Machine-learning estimates, not calculations

[estimated HSE06] α-Al2O3, single Ge atom replacing Al in the first coordination shell of the I_O substitutional defect: complex binding energy for total charge +2 = -0.13 eV
[estimated HSE06] wurtzite GaN, Ba on Ga's site next to interstitial H: defect-pair binding energy for Ba_Ga(+1) + H_i(+1) → Ba_Ga–H_i(+2) = 0.55 eV
[ML-HSE06] beta-Si3N4 in P63/m, substitutional Zr on the Si sublattice next to a H atom at an interstitial site: energy lowering upon pairing, Zr_Si(-1) + H_i(-1) → Zr_Si–H_i(-2) = 0.25 eV
[estimated r2SCAN] HfO2, Fe(i)(0), polar orthorhombic: migration barrier = 1.55 eV
[ML-estimated HSE06] diamond, first-neighbour pair formed by an interstitial Cr atom and P substituting for C (remark: shallow levels aren't counted): transition level above valence band (0/-1) = 4.46 eV
[ML-predicted HSE06] monoclinic ZrO2, 1NN complex of substitutional C on the O site with the In_Zr substitutional defect (remark: shallow levels aren't counted): E(+3/+2) − E_VBM = 2.98 eV
[ML-estimated r2SCAN] 4H-SiC, migration of the vanadium interstitial, q=+3: migration barrier = 2.92 eV